Estimated by a model fitted to DFT

Formula  Space group  System  Functional  Remark  Result
anatase TiO2  I41/amd  Sn on Ti's site next to interstitial vanadium (V, which isn't a vacancy)  surrogate DFT-HSE06  -  association energy ((Sn_Ti-vanadiumᵢ)⁺³ formed from Sn_Ti⁰ + vanadiumᵢ⁺³, positive = bound) 0.12 eV
zinc-blende SiGe  F-43m  vacancy of Ge next to interstitial Be, an ordered alloy  ML-predicted HSE06  -  pair binding energy (v_Ge(-2) + Be_i(0) → v_Ge–Be_i(-2)) 2.28 eV
β-Ga2O3  -  C at an O site next to interstitial O  ML-HSE06  -  association energy for C_O(0) + O_i(0) → C_O–O_i(0) 2.03 eV
wurtzite ZnO  P63mc  Be interstitial next to a Li_i interstitial  ML-estimated HSE06  -  binding energy of the neutral pair -0.48 eV
wurtzite GaN  -  As on N's site next to interstitial C  surrogate HSE06  shallow levels aren't counted  thermodynamic 0/-1 level above the valence band 2.97 eV
quartz-type GeO2  -  complex of Nb substituting for Ge and interstitial Cr  ML-estimated HSE06  shallow levels aren't counted  charge transition level (+1/0) below the conduction band minimum 1.09 eV
θ-Al2O3  -  La_Al-H_i pair  estimated HSE06  -  stabilization energy of the pair in La_Al(0) + H_i(-1) → La_Al–H_i(-1) 0.26 eV
monoclinic HfO2  -  interstitial Ti [+3]  estimated HSE06  -  migration barrier 2.64 eV